Estimated by a model fitted to DFT

With ML-estimated HSE, we obtain for the V<sub>Hf</sub>–V<sub>Hf</sub> pair in m-HfO<sub>2</sub> an association energy (neutral pair from neutral constituents, > 0 is attractive) of 1.13 eV.

With estimated r²SCAN, we obtain for interstitial Ta (Ta<sub>i</sub>) diffusion in Si<sub>2</sub>N<sub>2</sub>O (space group Cmc2<sub>1</sub>) (orthorhombic, q=+1) a migration barrier of 0.88 eV.